At the ML-r2SCAN meta-GGA level, amorphous As85Ta15 oxide (remark: a learned potential made the glass) shows a formation energy per atom (ΔE_f) of -1.99 eV atom⁻¹.
According to ML-r2SCAN meta-GGA, amorphous Si66Ta34 oxynitride with 11% N (remark: a learned potential made the glass) has a formation energy per atom (ΔE_f) of -2.67 eV atom⁻¹.
According to ML-r2SCAN meta-GGA, melt-quenched amorphous Si₀.₈₇Ti₀.₀₉Al₀.₀₄O₁.₆₄N₀.₂₂ (remark: a learned potential made the glass) has a formation energy per atom (ΔE_f) of -2.67 eV atom⁻¹.
At the ML-r2SCAN+D3 level, melt-quenched amorphous Ga₃₇As₃₄Sb₉Te₂₀ (at.%) (remark: a learned potential made the glass) shows a formation energy per atom (ΔE_f) of -0.18 eV atom⁻¹.
According to ML-r2SCAN meta-GGA, amorphous 86SiO<sub>2</sub>·10MgO·4TiO<sub>2</sub> (remark: a learned potential made the glass) has a formation energy per atom (ΔE_f) of -2.91 eV atom⁻¹.
At the ML-r2SCAN+D3 level, melt-quenched amorphous Ge₉Si₁₃Se₇₈ (at.%) (remark: a learned potential made the glass) shows a formation energy per atom (ΔE_f) of -0.18 eV atom⁻¹.
According to ML-r2SCAN meta-GGA, melt-quenched amorphous (Al₂O₃)₀.₄₄₁(Nb₂O₅)₀.₂₅₄(SiO₂)₀.₃₀₅ (remark: a learned potential made the glass) has a formation energy per atom (ΔE_f) of -2.96 eV atom⁻¹.
According to ML-r2SCAN meta-GGA, melt-quenched amorphous Si₀.₉₃Y₀.₀₇O₁.₆₈N₀.₁₉ (remark: a learned potential made the glass) has a formation energy per atom (ΔE_f) of -2.73 eV atom⁻¹.
At the ML-r2SCAN+D3 level, amorphous Ga36Se64 (remark: a learned potential made the glass) shows a formation energy per atom (ΔE_f) of -0.54 eV atom⁻¹.
According to ML-r2SCAN+D3, melt-quenched amorphous Ge₂₆Sb₁₄Te₃₆Se₂₄ (at.%) (remark: a learned potential made the glass) has a formation energy per atom (ΔE_f) of -0.05 eV atom⁻¹.
At the ML-r2SCAN meta-GGA level, amorphous Ge55Tm31Sr14 oxide (remark: a learned potential made the glass) shows a formation energy per atom (ΔE_f) of -2.63 eV atom⁻¹.
At the ML-r2SCAN meta-GGA level, melt-quenched amorphous Si₀.₄₂Al₀.₃₇Sc₀.₁₂Y₀.₀₉O₁.₁₂N₀.₃₉ (remark: a learned potential made the glass) shows a formation energy per atom (ΔE_f) of -2.63 eV atom⁻¹.
According to ML-r2SCAN meta-GGA, melt-quenched amorphous Ta₀.₆₆Ga₀.₃₄O₁.₁N₀.₇ (remark: a learned potential made the glass) has a formation energy per atom (ΔE_f) of -1.97 eV atom⁻¹.
At the ML-r2SCAN meta-GGA level, melt-quenched amorphous Al₀.₇Mg₀.₁₇Ta₀.₁₃O₁.₂₂N₀.₂₂ (remark: a learned potential made the glass) shows a formation energy per atom (ΔE_f) of -2.74 eV atom⁻¹.
At the ML-r2SCAN meta-GGA level, melt-quenched amorphous Si₀.₈₉Ta₀.₁₁O₁.₇₃N₀.₂₁ (remark: a learned potential made the glass) shows a formation energy per atom (ΔE_f) of -2.65 eV atom⁻¹.
According to ML-r2SCAN+D3, amorphous Ge31S37Se32 (remark: a learned potential made the glass) has a formation energy per atom (ΔE_f) of -0.21 eV atom⁻¹.
At the ML-r2SCAN+D3 level, melt-quenched amorphous Si₂₁Te₇₉ (at.%) (remark: a learned potential made the glass) shows a formation energy per atom (ΔE_f) of 0.05 eV atom⁻¹.
At the ML-r2SCAN meta-GGA level, amorphous Si45Al36Sc19 oxynitride with 23% N (remark: a learned potential made the glass) shows a formation energy per atom (ΔE_f) of -2.66 eV atom⁻¹.
At the ML-r2SCAN+D3 level, melt-quenched amorphous Ge₆As₁₃Te₃₁Se₅₀ (at.%) (remark: a learned potential made the glass) shows a formation energy per atom (ΔE_f) of 0.02 eV atom⁻¹.
At the ML-r2SCAN+D3 level, amorphous Ge23Sb62Ga15 (remark: a learned potential made the glass) shows a formation energy per atom (ΔE_f) of -0.08 eV atom⁻¹.
At the ML-r2SCAN meta-GGA level, melt-quenched amorphous Si₀.₆₃Al₀.₂₈Sr₀.₀₉O₀.₈₈N₀.₅₉ (remark: a learned potential made the glass) shows a formation energy per atom (ΔE_f) of -2.21 eV atom⁻¹.
At the ML-r2SCAN meta-GGA level, melt-quenched amorphous La₀.₅₃Si₀.₄₇O₁.₄₂N₀.₂₁ (remark: a learned potential made the glass) shows a formation energy per atom (ΔE_f) of -3.13 eV atom⁻¹.
At the ML-r2SCAN+D3 level, amorphous Ga11As4Te76Se9 (remark: a learned potential made the glass) shows a formation energy per atom (ΔE_f) of -0.02 eV atom⁻¹.
According to ML-r2SCAN meta-GGA, melt-quenched amorphous (SiO₂)₀.₈₈₉(Al₂O₃)₀.₀₅(Y₂O₃)₀.₀₄₄(Sc₂O₃)₀.₀₁₇ (remark: a learned potential made the glass) has a formation energy per atom (ΔE_f) of -3.01 eV atom⁻¹.
According to ML-r2SCAN meta-GGA, amorphous Mg56Al36Sc8 oxide (remark: a learned potential made the glass) has a formation energy per atom (ΔE_f) of -3.00 eV atom⁻¹.
At the ML-r2SCAN+D3 level, melt-quenched amorphous Ga₁₁As₅₂Se₃₇ (at.%) (remark: a learned potential made the glass) shows a formation energy per atom (ΔE_f) of -0.10 eV atom⁻¹.
At the ML-r2SCAN+D3 level, amorphous Ge37Sb10Se48Te5 (remark: a learned potential made the glass) shows a formation energy per atom (ΔE_f) of -0.12 eV atom⁻¹.
According to ML-r2SCAN+D3, amorphous Sb47Se53 (remark: a learned potential made the glass) has a formation energy per atom (ΔE_f) of -0.14 eV atom⁻¹.
According to ML-r2SCAN+D3, melt-quenched amorphous Ga₂₄Ge₂₁Si₁₂S₄₃ (at.%) (remark: a learned potential made the glass) has a formation energy per atom (ΔE_f) of -0.35 eV atom⁻¹.
According to ML-r2SCAN meta-GGA, melt-quenched amorphous (SiO₂)₀.₉₂₅(Al₂O₃)₀.₀₇₅ (remark: a learned potential made the glass) has a formation energy per atom (ΔE_f) of -2.93 eV atom⁻¹.
At the ML-r2SCAN meta-GGA level, melt-quenched amorphous Si₀.₉₂Mg₀.₀₈O₁.₃N₀.₄₁ (remark: a learned potential made the glass) shows a formation energy per atom (ΔE_f) of -2.38 eV atom⁻¹.
At the ML-r2SCAN meta-GGA level, melt-quenched amorphous (Al₂O₃)₀.₄₄₁(SiO₂)₀.₄₂₅(La₂O₃)₀.₁₃₄ (remark: a learned potential made the glass) shows a formation energy per atom (ΔE_f) of -3.20 eV atom⁻¹.